Estimates, from a fitted model

For each compound: ML-estimated energy of formation [eV/atom]; ML-estimated coefficient of thermal conductivity [W/(cm K)]; ML-estimated bulk modulus B [GPa]; ML-estimated Young's modulus [gigapascals]
ZrCs$_2$O$_3$ = -2.76 0.012 47.5 54
Fe$_5$P$_3$ = -0.48 0.046 175 241
Co$_2$Ba = 0.14 0.08 55 42.9
Ca7In2 = -0.34 0.052 26.5 33.1
PbI$_4$ = -0.32 0.0045 10.8 14.6
DyS2 = -1.96 0.025 90 117
Sb$_3$Os = -0.19 0.060 110 155
O7I2 = -0.14 0.056 28.2 58
RuCeO$_4$ = -2.43 0.052 179 184
TlBa = -0.51 0.13 24.0 32.9
MgLi$_2$GeSe$_4$ = -1.05 0.027 37.9 38.6
Cd$_3$Te$_4$ = -0.37 0.008 28.9 33.9
Sr$_3$As$_2$ = -1.24 0.015 39.4 50
CrB$_3$ = -0.32 0.35 236 499
Fddd Cd2Pd = -0.36 0.72 89 79
RhN$_3$Cl$_3$F$_9$ = -0.82 0.011 10.0 14.6
Na3Sb3Te3S4 = -0.60 0.009 24.2 28.8
HoIO = -3.01 0.031 41.4 61
ordered Cs$_{1.5}$Na$_{0.5}$CrO$_4$ = -2.10 0.013 28.1 35.3
Tc$_2$Eu = -0.02 0.12 125 103
HfAl1.95Zn1.05 = -0.44 0.64 110 188
HfK$_2$Cl$_6$ = -2.27 0.011 15.6 21.3
Rb$_2$GeCl$_6$ = -1.66 0.009 13.2 16.9
V$_2$S$_3$ = -1.12 0.031 88 123
IrSO$_4$ = -1.12 0.08 64 94
NdFeS$_3$ = -1.50 0.016 79 94
CsIO$_2$Br$_2$ = -0.96 0.0043 11.8 15.6
HgAs$_2$ = 0.02 0.022 34.8 43.5
WZn$_2$O$_4$ = -1.88 0.035 122 124
MnK$_2$Br$_6$ = -1.38 0.0066 15.6 17.7
CrLi$_3$I$_3$O$_{15}$ = -0.92 0.020 41.1 60
Pt$_{13}$Nd = -0.18 0.30 239 178